These calculated values have been blurred a little, so none is exact

At the approximate HSE06 hybrid DFT level, the La-N pair (La_Zr–N_O) in monoclinic zirconium oxide shows an association energy (> 0 is attractive) for La_Zr^{-} + N_O^{2+} -> (La_Zr-N_O)^{+} of 0.59 eV.
According to approximate HSE06 hybrid DFT, B on Ga's site next to interstitial Be in wurtzite GaN (P63mc) has a transition level ε(0/2+) measured from the VBM of 2.73 eV.
At the approximate r2SCAN meta-GGA level, Co interstitial migration in 3C-silicon carbide (+1 charge state, unpaired electrons: 2) shows an Em (3D) of 2.6 eV.
According to approximate HSE06 hybrid DFT, B on Si's site next to Si on N's site in beta-Si3N4 (P63/m) (remark: B_Si–Si_N(0) can rearrange into a lower defect; B_Si–Si_N(-2) can rearrange into a lower defect; B_Si–Si_N can rearrange into a lower defect) has a transition level ε(2-/0) measured from the VBM of 4.73 eV.
At the approximate r2SCAN meta-GGA level, Sn interstitial migration in ordered crystalline IGZO (+4 charge state) (remark: In r2SCAN a form with the displaced host atom further from the guest, or the host further rearranged, lies up to 0.9 eV below the lowest compact form) shows a migration barrier along [0 1 0] of 1.42 eV.
According to approximate HSE06 hybrid DFT, Si on Hf's site in HfSiO4 (I41/amd) has a transition level ε(0/+) measured from the VBM of 0.46 eV.
At the approximate HSE06 hybrid DFT level, Mn interstitial migration in orthorhombic disilicon dinitride oxide (+2 charge state, unpaired electrons: 5) shows a migration barrier along [0 0 1] of 0.7 eV.
According to approximate HSE06 hybrid DFT, the Al-In pair (Al_Ge–In_Ge) in diamond-cubic germanium (Fd-3m, #227) has a transition level ε(2-/-) measured from the VBM of 0.45 eV.
According to approximate HSE06 hybrid DFT, the Be-Si pair (Be_Ga–Si_Ga) in monoclinic gallia has an association energy (> 0 is attractive) for Fermi level at the host's own trapped hole's level of -0.44 eV.
According to approximate HSE06 hybrid DFT, the Ta-Zn pair (Ta_Sn–Zn_Sn) in rutile stannic oxide has an association energy (> 0 is attractive) for neutral pair from neutral constituents of 2.85 eV.
According to approximate HSE06 hybrid DFT, the Ba-Y pair (Ba_Hf–Y_Hf) in m-hafnium dioxide (remark: Ba_Hf–Y_Hf(0) has rearranged away from the named sites; the host may rearrange around Ba_Hf–Y_Hf(0); the host may rearrange around Ba_Hf(0)) has an association energy (> 0 is attractive) for neutral pair from neutral constituents of 0.78 eV.
According to approximate HSE06 hybrid DFT, the F-vacancy pair (F_O–V_La) in rhombohedral perovskite lanthanum aluminum oxide has a transition level ε(-/0) measured from the VBM of 0.8 eV.